Neural-network predictions for possibly hypothetical materials

| Crystal | Space group | Case | Functional | Remark | Result |
|---|---|---|---|---|---|
| junction between InAs and In<sub>0.6875</sub>Al<sub>0.3125</sub>As, pseudomorphic on In<sub>0.125</sub>Al<sub>0.875</sub>Sb(001) | - | - | ML-HSE06 + SOC | this method failed a lab check | valence band offset ΔE<sub>v</sub> (positive if lower in In<sub>0.6875</sub>Al<sub>0.3125</sub>As) 0.03 eV |
| RuNb<sub>3</sub>S<sub>6</sub> | P6<sub>3</sub>22 | - | ML-r2SCAN | - | E<sub>form</sub> -1.18 eV per atom |
| ErZnAsS | P4/nmm | (001) surface, from the bulk band edges | ML-r2SCAN | 4f levels left out | ionization potential 5.01 eV |
| Pd<sub>2</sub>ReCo | P4/mmm | - | ML-r2SCAN | - | shear modulus G 103 GPa |
| Gd<sub>3</sub>Si<sub>5</sub> on diamond (111) | - | - | ML-r²SCAN with HSE06 band edges | this method failed a lab check; 4f levels left out | electron barrier height 4.10 eV |
| Al<sub>2</sub>RhO<sub>2</sub>F | P-1 | - | ML-r2SCAN | - | E<sub>form</sub> -2.61 eV per atom |
| K<sub>3</sub>LiMn<sub>2</sub>F<sub>9</sub> | P-3m1 | - | ML-r2SCAN | - | E<sub>form</sub> -3.06 eV per atom |
| La<sub>6</sub>PtAs<sub>2</sub>Se<sub>3</sub> | C2/m | - | ML-r²SCAN+rVV10 | - | E<sub>form</sub> -1.96 eV per atom |
| Sr6Bi2PS | P21/c | - | ML-r²SCAN+rVV10 | - | E<sub>form</sub> -1.34 eV per atom |
| KPb2IO6 | C2/m | - | ML-r2SCAN | - | hole effective mass m<sub>h</sub>* 3.17 m0 |
| Nb3Bi on amorphous ZrO2 | - | - | ML-r2SCAN | a learned potential made the glass; this method failed a lab check | EWF 4.09 eV |
| a-SiO<sub>2</sub>/(Sc,Ta)O<sub>x</sub>/a-HfO<sub>2</sub> (Sc:Ta = 75:25 in the interlayer) | - | - | ML-r2SCAN | a learned potential made the glass; this method failed a lab check; the HfO2 is largely crystalline | threshold-voltage change (ΔV<sub>TH</sub>) -0.100 V |
| GaSbSeS glass (atomic ratio Ga:Sb:Se:S = 20:41:8:31) | - | - | ML-r2SCAN | a learned potential made the glass | static dielectric constant 24.3 |
| Li4FeNbO6 | F-43m | - | ML-HSE06 | - | high-frequency relative permittivity 3.91 |
| non-crystalline CoSiB (atomic ratio Co:Si:B = 70:4:26) | - | - | ML-r2SCAN | a learned potential made the glass | mass per unit volume 8.01 g/cm³ |
| bilayer Nb3TeI7 | - | - | ML-r²SCAN+rVV10 | this method failed a lab check | ideal work of separation 0.259 J m⁻² |
| Zr<sub>2</sub>NiPd (001) | Amm2 | - | ML-RPBE | - | RPBE-calculated adsorption energy E<sub>ads</sub> for CO -1.79 eV |
| In0.8125Ga0.1875As/Al0.25Ga0.75As on InP(001) | - | - | ML-HSE06 + SOC | this method failed a lab check | conduction band offset ΔE<sub>c</sub> (positive if lower in In<sub>0.8125</sub>Ga<sub>0.1875</sub>As) 0.56 eV |
| CsYCoS<sub>3</sub> | Cmcm | - | ML-HSE06 | - | high-frequency relative permittivity 4.74 |
| InP/AlAs on In0.25Al0.75Sb(001) | - | - | ML-HSE06 + SOC | this method failed a lab check | valence band offset ΔE<sub>v</sub> (positive if lower in AlAs) -0.07 eV |
| CoIrS | P2<sub>1</sub>3 | - | ML-r2SCAN | without LO-TO splitting | maximum zone-center phonon frequency (no LO-TO splitting) 393 cm⁻¹ |
| BaAl<sub>4</sub>O<sub>7</sub> | Pmn2<sub>1</sub> | aluminum-site zirconium, at the defect's most favorable μ limit | ML-r²SCAN with HSE06 band edges | further charges may be stable | formation energy with the Fermi level at midgap -0.22 eV |
| junction between Ca<sub>0.5</sub>Pb<sub>0.5</sub>Zr<sub>0.25</sub>Ti<sub>0.75</sub>O<sub>3</sub> and SrZrO<sub>3</sub>, pseudomorphic on LaScO<sub>3</sub>(001) | - | - | an ML model of a dielectric-dependent hybrid + SOC | this method failed a lab check | valence band offset ΔE<sub>v</sub> (positive if lower in SrZrO<sub>3</sub>) 1.68 eV |
| junction between SrZrO<sub>3</sub> and KTaO<sub>3</sub>, pseudomorphic on PrScO<sub>3</sub>(001) | - | - | an ML model of a dielectric-dependent hybrid + SOC | this method failed a lab check | valence band offset ΔE<sub>v</sub> (positive if lower in KTaO<sub>3</sub>) -0.38 eV |
| Sr<sub>2</sub>Co(CO<sub>3</sub>)F<sub>5</sub> (100) | P2<sub>1</sub>/c | - | ML-r²SCAN+rVV10 | - | surface energy per unit area 0.62 J m⁻² |
| Nb<sub>3</sub>Au<sub>2</sub> on GaN (10-10) | - | - | ML-r²SCAN with HSE06 band edges | this method failed a lab check | electron barrier height 0.78 eV |
| InAlTe2IBr | P3m1 | - | ML-r²SCAN+rVV10 | - | predicted electronic band gap 1.58 eV |
| ZrNCl monolayer on a Rh (100) electrode | - | - | ML-r²SCAN+rVV10 | - | energy per unit area to separate the interface into unrelaxed slabs 0.54 J m⁻² |
| CrRu<sub>2</sub>Rh<sub>2</sub> | R-3m | - | ML-r2SCAN | - | plasma energy ħω_p 5.50 eV |
| Hf<sub>27</sub>Al<sub>7.6</sub>O<sub>65.4</sub> glass | - | - | ML-r²SCAN with HSE06's shift | a learned potential made the glass; this method failed a lab check | predicted Tauc gap 5.56 eV |
| junction between In<sub>0.125</sub>Ga<sub>0.875</sub>As<sub>0.5625</sub>P<sub>0.4375</sub> and In<sub>0.75</sub>Ga<sub>0.25</sub>As<sub>0.875</sub>P<sub>0.125</sub>, pseudomorphic on In<sub>0.125</sub>Ga<sub>0.875</sub>As(001) | - | - | ML-HSE06 + SOC | this method failed a lab check | conduction band offset ΔE<sub>c</sub> (positive if lower in In<sub>0.125</sub>Ga<sub>0.875</sub>As<sub>0.5625</sub>P<sub>0.4375</sub>) -0.54 eV |
| AgZnPS<sub>4</sub> (010) | Pc | from the bulk band edges | ML-r2SCAN | - | ionization potential 6.32 eV |